Machine-learning estimates, not calculations

Q: What does estimated r2SCAN+rVV10 give for Ti$_2$GaC(0001)/Pt$_2$Si$_3$(0001)?
A: The work of separation W$_{sep}$ is 4.4 J m⁻².

Task: estimate the estimated r2SCAN+rVV10 result for SrO(100)/GeS(100).
Answer: work of separation W$_{sep}$ 0.6 J m⁻²

Task: estimate the estimated r2SCAN+rVV10 result for SrHg(100)/Ni$_3$Sn$_4$(100).
Answer: work of separation W$_{sep}$ 2 J m⁻²

Q: What does estimated r2SCAN+rVV10 give for LaSF(101)/AgCuS(110)?
A: The work of separation W$_{sep}$ is 0.9 J m⁻².

Task: estimate the estimated r2SCAN+rVV10 result for La(001) in contact with Al-terminated 211 MAX-type V$_2$AlC(0001) (remark: this method has passed no lab check, and failed one on pairs that react).
Answer: work of separation W$_{sep}$ 2.2 J m⁻²

Task: estimate the estimated r2SCAN+rVV10 result for MgPd(111)/Zr(0001).
Answer: work of separation W$_{sep}$ 3.3 J m⁻²

Q: What does estimated r2SCAN+rVV10 give for FeCo(110)/LaPt$_2$(110)?
A: The work of separation W$_{sep}$ is 3.2 J m⁻².

Task: estimate the estimated r2SCAN+rVV10 result for NiSb(10-10)/SrTl(100).
Answer: work of separation W$_{sep}$ 1.8 J m⁻²

Task: estimate the estimated r2SCAN+rVV10 result for Pm(0001)/Na(110).
Answer: work of separation W$_{sep}$ 0.9 J m⁻²

Q: What does estimated r2SCAN+rVV10 give for Pt$_6$Si$_5$(001)/NiAs(10-10)?
A: The work of separation W$_{sep}$ is 1.9 J m⁻².

Q: What does estimated r2SCAN+rVV10 give for Co$_2$Si(001)/Mo$_3$Ge(100)?
A: The work of separation W$_{sep}$ is 4.6 J m⁻².

Q: What does estimated r2SCAN+rVV10 give for Pd$_4$Se(110)/K$_2$Se(110) (remark: this method failed a lab check: work of separation)?
A: The work of separation W$_{sep}$ is 1.3 J m⁻².